Rough figures, taken from calculations and perturbed at random.

Using approximate r²SCAN, we find that the lowest energy found relative to the nearest pair (charge +2, 3.23 Å apart) for C on Ga's site next to S on N's site in wurtzite GaN (P63mc) is 1.36 eV.
Here the lowest energy found relative to the nearest pair (charge +2, 4.74 Å apart) for the F-Ta pair ($\mathrm{F_{O}}$–$\mathrm{Ta_{Hf}}$) in monoclinic HfZrO$_4$ (Pc, #7, an ordered alloy) is given by approximate r²SCAN as 0.0 eV.
Method: approximate r²SCAN; property: lowest energy found relative to the nearest pair (charge +1, 4.35 Å apart); structure: the Mg-vacancy pair ($\mathrm{Mg_{Al}}$–$\mathrm{V_{O}}$) in rhombohedral perovskite LaAlO$_3$; value: about -0.07 eV.
[approximate r²SCAN] The lowest energy found relative to the nearest pair (charge +1, 4.81 Å apart) for Cl on Se's site next to Mo on W's site in 2H-WSe2 (P63/mmc) is 0.11 eV.
In approximate r²SCAN, the lowest energy found relative to the nearest pair (charge +1, 4.52 Å apart) associated with Al on Hf's site next to a vacancy of O in monoclinic HfO2 (P21/c) is 0.54 eV.
Within the approximate r²SCAN approximation, the lowest energy found relative to the nearest pair (charge 0, 3.68 Å apart) for the N-Si pair ($\mathrm{N_{O}}$–$\mathrm{Si_{Sc}}$) in cubic Sc$_2$O$_3$ (Ia$\bar{3}$, #206) takes the value 0.6 eV.
